Estimates from a network trained on simulations for known or invented materials (not simulated directly).

* Zr2CaTeO8 in Cmmm: ML-DFT (r2SCAN) (remark: without LO-TO splitting) maximum zone-center phonon frequency (no LO-TO splitting) 782 cm^-1
* Sn in I41/amd, dilute Cr solute: ML-DFT (r2SCAN) solution energy relative to the elemental solute 0.97 eV
* Er3CuSnS7 in P63, No. 173, neutral Cu vacancy (V_Cu), Cu-rich: ML-r2SCAN+rVV10 formation energy 1.33 eV
* Fe3Si4 in C2/m, No. 12, (31-2) face: an ML model of the study of adsorption in HSE06+D4 (starting from r2SCAN's structures) HSE06-D4 E_ad of O -0.98 eV